Surrogate-model predictions

bulk 2H-WS2 [P63/mmc], Br_{i} migration, 1+ charge state
functional: ML-estimated r²SCAN
migration barrier: 0.73 eV

monoclinic HfO2 [P21/c], Sc_{i} migration, 3+ charge state
functional: ML-estimated r²SCAN
migration barrier: 2.39 eV

monoclinic ZrO2 [P21/c], migration of the N_{O}–V_{O} pair, 3+ charge state
functional: ML-predicted r²SCAN
migration barrier: 1.88 eV

4H-SiC [P63mc], migration of the Cd_{Si}–V_{Si} pair, 2+ charge state
functional: ML-predicted r²SCAN
migration barrier: 4.37 eV

Si3N4 [P63/m], Sb migration by the interstitial mechanism, β-phase, charge 0
functional: estimated HSE06
migration barrier: 0.26 eV

GaP, migration of the B_{Ga}–V_{Ga} pair, 3- charge state
functional: surrogate r²SCAN
migration barrier: 2.37 eV

ZnO, migration of the Ge_{Zn}–V_{Zn} pair, 2- charge state
functional: surrogate HSE06
migration barrier: 1.43 eV

Si, migration of the H_{Si}–V_{Si} pair, 1- charge state
functional: surrogate r²SCAN
migration barrier: 1.84 eV